Rough figures, taken from calculations and perturbed at random.

Entry for the GaP/Si(001) heterojunction with H incorporated interstitially at the interface (2D concentration of 1.69×10¹⁴ atoms per cm²): approximate r2SCAN meta-GGA ΔE_seg (GaP bulk → interface) = -0.4 eV.
The short answer is that the approximate r2SCAN meta-GGA ΔE_seg (GaN bulk → interface) for the Bi-on-N substitutional defect at the interface of Al0.25Ga0.75N on (0001)-oriented GaN (2D concentration of 0.95×10¹⁴ atoms per cm²) is about -0.07 eV.
For the ΔE_seg (Si0.75Ge0.25 bulk → interface) of the Si/Si0.75Ge0.25(001) heterostructure with Mg replacing an interfacial Ge or Si atom (2D concentration of 1.66×10¹⁴ atoms per cm²) (remark: the alloy is an ordered stand-in), approximate HSE06 hybrid DFT yields about -0.06 eV.
The entry for Cd_Al, Cd_Ga or Cd_In at the In0.5Al0.5As/In0.5Ga0.5As(001) interface (2D concentration of 1.44×10¹⁴ atoms per cm²) records the approximate r2SCAN meta-GGA ΔE_seg (In0.5Al0.5As bulk → interface) as -0.1 eV.
If you need the impurity energy at the interface relative to the Ge interior for Ga incorporated on Ge or Si sites at the boundary between the Ge layer and the underlying Si(110) (2D concentration of 1.59×10¹⁴ atoms per cm²), approximate HSE06 hybrid DFT gives about 0.14 eV.
Our approximate r2SCAN meta-GGA estimate of the ΔE_seg (Si0.5Ge0.5 bulk → interface) for magnesium replacing germanium or silicon at the interface of Si0.5Ge0.5 grown on (001)-oriented germanium (2D concentration of 1.55×10¹⁴ atoms per cm²) (remark: the alloy is an ordered stand-in) is -0.43 eV.
Applied to the Al-on-Ga substitutional defect at the interface of InAs on (001)-oriented GaSb (2D concentration of 1.33×10¹⁴ atoms per cm²), approximate HSE06 hybrid DFT gives the ΔE_seg (GaSb bulk → interface) as 0.01 eV.
The ΔE_seg (Si0.5Ge0.5 bulk → interface) obtained with approximate r2SCAN meta-GGA for the Si0.5Ge0.5/Si(110) heterojunction with Li incorporated interstitially at the interface (2D concentration of 0.6×10¹⁴ atoms per cm²) (remark: the alloy is an ordered stand-in) is about 0.05 eV.
Q: What is the approximate r2SCAN meta-GGA impurity energy at the interface relative to the Ge interior for Ge on (001)-oriented Si0.25Ge0.75 with Zn occupying Ge or Si lattice sites at the interface (2D concentration of 1.59×10¹⁴ atoms per cm²) (remark: the alloy is an ordered stand-in)? A: 0.0 eV.
As for the GaP/Si(001) heterojunction with Cu incorporated interstitially at the interface (2D concentration of 0.84×10¹⁴ atoms per cm²), the ΔE_seg (GaP bulk → interface) with approximate r2SCAN meta-GGA comes out at about -0.7 eV.
For the ΔE_seg (In0.5Ga0.5As bulk → interface) for Cl as an interstitial at the interface of In0.5Al0.5As on In0.5Ga0.5As(001) (1.44×10¹⁴ per cm²), the approximate HSE06 hybrid DFT value is about -0.18 eV.
For Mg substituting for Al or Ga at the Al0.25Ga0.75N/GaN(0001) interface (2D concentration of 2.85×10¹⁴ atoms per cm²), the approximate HSE06 hybrid DFT ΔE_seg (GaN bulk → interface) is 0.00 eV.
System: the In0.5Al0.5As/In0.5Ga0.5As(001) heterojunction with an interfacial Cu interstitial (2D concentration of 1.44×10¹⁴ atoms per cm²); functional: approximate HSE06 hybrid DFT; ΔE_seg (In0.5Al0.5As bulk → interface): about 0.01 eV.
